Surrogate-model predictions

Calculations on Ti (0001) deposited on CsPbF3 (100) with surrogate r²SCAN+rVV10 (remark: this method failed a lab check: work of separation) yield a work of separation of 1.9 J/m^2.
Calculations on the Tl (0001)/LaAlO3 (11−20) interface with surrogate r²SCAN+rVV10 (remark: this method failed a lab check: a work of adhesion's change between two substrates) yield a work of separation of 0.5 J/m^2.
With surrogate r²SCAN+rVV10, we obtain for I4/mmm HfH2(101) on I4/mcm Ta5Si3(101) a work of separation of 3 J/m^2.
With surrogate r²SCAN+rVV10, we obtain for KInTe2 (100) deposited on Sr4As2O (101) a work of separation of 0.5 J/m^2.
Calculations on Mo2GaC (0001) deposited on triclinic HfZrO4 (001) [baddeleyite (001)] with surrogate r²SCAN+rVV10 (remark: this method failed a lab check: work of separation) yield a work of separation of 2.4 J/m^2.
Calculations on the Li (110)/TaB (101) interface with surrogate r²SCAN+rVV10 (remark: this method has passed no lab check, and failed one on pairs that react) yield a work of separation of 2.3 J/m^2.
Calculations on ThRh3 (100) deposited on CsBr (100) with surrogate r²SCAN+rVV10 (remark: this method failed a lab check: work of separation) yield a work of separation of 1.1 J/m^2.
Calculations on LaPb3 (110) deposited on Sc2Te3 (001) with surrogate r²SCAN+rVV10 (remark: this method failed a lab check: work of separation) yield a work of separation of 0.9 J/m^2.
Calculations on WSe2 (0001) deposited on PbS (111) with surrogate r²SCAN+rVV10 yield a work of separation of 0.3 J/m^2.
With surrogate r²SCAN+rVV10, we obtain for SrY2O4 (001) deposited on cubic C (110) a work of separation of 1.6 J/m^2.
Calculations on C2/c Cu6Sn5(100) on P-6m2 MoC(10-11) with surrogate r²SCAN+rVV10 yield a work of separation of 2.7 J/m^2.
With surrogate r²SCAN+rVV10, we obtain for Pnma Ni2Ge(001) on P-3m1 TiTe2(0001) a work of separation of 1.5 J/m^2.
With surrogate r²SCAN+rVV10, we obtain for Pnma BaH2(001) on P-3m1 La2O3(0001) a work of separation of 0.8 J/m^2.
Calculations on Li (110) deposited on SrSn (010) with surrogate r²SCAN+rVV10 yield a work of separation of 0.7 J/m^2.
Calculations on Fm-3m LaH2(111) on Pm-3m HoRh(100) with surrogate r²SCAN+rVV10 yield a work of separation of 2.7 J/m^2.
With surrogate r²SCAN+rVV10, we obtain for Cu2HgSiSe4 (110) deposited on Rb2O (100) a work of separation of 0.7 J/m^2.